Surrogate-model predictions

Nb(110) [Im-3m]/OsSi(100) [P2₁3]
functional: ML-estimated r2SCAN+rVV10
remark: this method failed a lab check: work of separation
work of separation: 5.25 J/m²

Sn(100) [I4₁/amd]/ErNiSb(110) [F-43m]
functional: ML-estimated r2SCAN+rVV10
remark: this method failed a lab check: work of separation
work of separation: 1.56 J/m²

Cmcm ZrSi(001) on P-62m Pd2Si(11-21)
functional: ML-estimated r2SCAN+rVV10
work of separation: 2.97 J/m²

Fm-3m NbN(100) on P4/mcc NbTe4(100)
functional: ML-estimated r2SCAN+rVV10
work of separation: 0.96 J/m²

Ir(001)/Mo₂B(101) (CuAl2 structure)
functional: ML-estimated r2SCAN+rVV10
remark: this method has passed no lab check, and failed one on pairs that react
work of separation: 6.04 J/m²

Cu(001)/Mo₂B(101) (CuAl2 structure)
functional: ML-estimated r2SCAN+rVV10
remark: this method has passed no lab check, and failed one on pairs that react
work of separation: 3.73 J/m²

LaSb(100) [Fm-3m]/Ti₂GaC(10-10) [P6₃/mmc]
functional: ML-estimated r2SCAN+rVV10
work of separation: 1.36 J/m²

I4/mcm Ni2B(101) on P-3m1 PtSe2(0001)
functional: ML-estimated r2SCAN+rVV10
work of separation: 1.66 J/m²

P4/mmm CuAu(110) on P21 AsS2(100)
functional: ML-estimated r2SCAN+rVV10
remark: this method failed a lab check: work of separation
work of separation: 0.95 J/m²

Pm-3m ScPt3(111) on Pm-3m TiRu(111)
functional: ML-estimated r2SCAN+rVV10
work of separation: 4 J/m²

Sn(101) [I4₁/amd]/Co(110) [Fm-3m]
functional: ML-estimated r2SCAN+rVV10
work of separation: 3.07 J/m²

SrGa₄(101) [I4/mmm]/SrS₂(112) [I4/mcm]
functional: ML-estimated r2SCAN+rVV10
remark: this method failed a lab check: work of separation
work of separation: 1.4 J/m²

Al(110) [Fm-3m]/NdScO₃(100) [Pnma]
functional: ML-estimated r2SCAN+rVV10
remark: this method failed a lab check: work of separation
work of separation: 1.69 J/m²

NiAl(110)/PdCoO₂(01−12) (delafossite structure)
functional: ML-estimated r2SCAN+rVV10
remark: this method has passed no lab check, and failed one on pairs that react
work of separation: 2.38 J/m²

Ni₃Si(111) [Pm-3m]/SrMg(100) [Pm-3m]
functional: ML-estimated r2SCAN+rVV10
work of separation: 2.38 J/m²

Cu₂SnTe₃(101) [Imm2]/Pd(111) [Fm-3m]
functional: ML-estimated r2SCAN+rVV10
work of separation: 2.26 J/m²

P42/mnm MgF2(100) on R-3m RbLaSe2(10-14)
functional: ML-estimated r2SCAN+rVV10
work of separation: 0.6 J/m²

HoMg(100) [Pm-3m]/Mo₂B(101) [I4/mcm]
functional: ML-estimated r2SCAN+rVV10
work of separation: 3.57 J/m²

Zr₃O(10-11) [R-3c]/BaO(100) [Fm-3m]
functional: ML-estimated r2SCAN+rVV10
remark: this method failed a lab check: work of separation
work of separation: 1.39 J/m²

Cmcm ScGe2(010) on Fm-3m LuS(100)
functional: ML-estimated r2SCAN+rVV10
work of separation: 2.72 J/m²

LaMg(100) [Pm-3m]/GaAs(110) [F-43m]
functional: ML-estimated r2SCAN+rVV10
remark: this method failed a lab check: work of separation
work of separation: 2.04 J/m²

Bi₂Ir₂O₇(100) [Fd-3m]/ZnGa₂S₄(100) [I-4]
functional: ML-estimated r2SCAN+rVV10
remark: this method failed a lab check: work of separation
work of separation: 0.62 J/m²

I41/amd YSi2(001) on Cmce Ga(001)
functional: ML-estimated r2SCAN+rVV10
work of separation: 1.45 J/m²

Ti₃AlC₂(0001) [P6₃/mmc]/CuAlSe₂(110) [I-42d]
functional: ML-estimated r2SCAN+rVV10
remark: this method failed a lab check: work of separation
work of separation: 2.66 J/m²

Mo₂B(101) [I4/mcm]/Rb₂CaH₄(001) [I4/mmm]
functional: ML-estimated r2SCAN+rVV10
remark: this method failed a lab check: work of separation
work of separation: 0.92 J/m²

TlBiS₂(0001) [R-3m]/La₂O₂S(0001) [P-3m1]
functional: ML-estimated r2SCAN+rVV10
work of separation: 0.27 J/m²

Ni₃Ge(100) [Pm-3m]/Lu₂Sn₂O₇(110) [Fd-3m]
functional: ML-estimated r2SCAN+rVV10
remark: this method failed a lab check: work of separation
work of separation: 1.65 J/m²

P63/mmc InGaO3(0001) on R-3 ZnSnF6(01-12)
functional: ML-estimated r2SCAN+rVV10
work of separation: 0.91 J/m²

Nb₅N₆(0001) [P6₃/mcm]/Ta₂C(0001) [P-3m1]
functional: ML-estimated r2SCAN+rVV10
work of separation: 2.33 J/m²

BaSnF₆(10-10) [R-3]/SrCO₃(101) [Pnma]
functional: ML-estimated r2SCAN+rVV10
work of separation: 0.39 J/m²

Zr(10-11) [P6₃/mmc]/Bi₂Te₃(0001) [R-3m]
functional: ML-estimated r2SCAN+rVV10
remark: this method failed a lab check: work of separation
work of separation: 2.38 J/m²

P4/mmm CoPt(100) on Fd-3m LaPt2(111)
functional: ML-estimated r2SCAN+rVV10
work of separation: 3.73 J/m²